Within ML-r2SCAN meta-GGA, monoclinic InPa2Se4 [P2/m] is found to have an energy of the lowest plasmon mode of 10.7 eV. Within ML-r2SCAN meta-GGA, Ti4Al3 [P6/mmm] is found to have an energy of the lowest plasmon mode of 16.8 eV. Within ML-r2SCAN meta-GGA, Al2Mo4Pd9Pt9 [C2] is found to have an energy of the lowest plasmon mode of 18.6 eV. Within ML-r2SCAN meta-GGA, trigonal Ca12Mg38Sc7Rh [P-31m] is found to have an energy of the lowest plasmon mode of 10.6 eV. cubic AuRu2Sn [Fm-3m] was studied in ML-r2SCAN meta-GGA, where its energy of the lowest plasmon mode equals 17.5 eV. tetragonal MgWAg2 [P4/nmm] was studied in ML-r2SCAN meta-GGA, where its energy of the lowest plasmon mode equals 11.0 eV. Within ML-r2SCAN meta-GGA, hexagonal Hf6AlGa2 [P-62m] is found to have an energy of the lowest plasmon mode of 16.6 eV. Within ML-r2SCAN meta-GGA, Rh3Zn3Ge [R-3m] is found to have an energy of the lowest plasmon mode of 16.4 eV.